compound & method & remark & Φ$_{Bn}$ [eV] \\
\hline
I4/mcm Ta5Si3(110) on Pmn21 AgCu2PS4(010) & ML-r²SCAN+rVV10 with HSE06 band edges & this method failed a lab check & 1.85 \\
c-BN(110) contacted by ZrPtGe(101) & ML-r²SCAN+rVV10 with HSE06 band edges & this method failed a lab check & 2.81 \\
R-3m HgIn(01-12) on P63mc ZnO(11-20) & ML-r²SCAN+rVV10 with HSE06 band edges & this method failed a lab check & 0.01 \\
NiAgAs(10-10) (P-62m) contacted by VRh$_{3}$(110) & ML-r²SCAN+rVV10 with HSE06 band edges & this method failed a lab check & 0.33 \\
SiS$_{2}$(010) contacted by Pd$_{4}$S(110) & ML-r²SCAN+rVV10 with HSE06 band edges & this method failed a lab check & 1.63 \\
Ag$_{2}$BaSnS$_{4}$(001) contacted by RhTe(10-10) & ML-r²SCAN+rVV10 with HSE06 band edges & this method failed a lab check & 0.92 \\
Fm-3m Ir(110) on P63/mmc Sc2O2S(0001) & ML-r²SCAN+rVV10 with HSE06 band edges & this method failed a lab check & 1.54 \\
MgPSe$_{3}$(0001) contacted by Sn(110) & ML-r²SCAN+rVV10 with HSE06 band edges & this method failed a lab check & 0.93 \\
RuAs$_{2}$(101) contacted by TaSi$_{2}$(10-10), fit 2 & ML-r²SCAN+rVV10 with HSE06 band edges & this method failed a lab check & 0.47 \\
Ca$_{2}$Ge(100) contacted by YP(100) & ML-r²SCAN+rVV10 with HSE06 band edges & this method failed a lab check & 0.90 \\
LaSb$_{5}$O$_{12}$(10-14) contacted by Cu(111) & ML-r²SCAN+rVV10 with HSE06 band edges & this method failed a lab check & 1.73 \\
tetragonal BaTiO$_{3}$(100) contacted by Nb(110) & ML-r²SCAN+rVV10 with HSE06 band edges & this method failed a lab check & 0.15 \\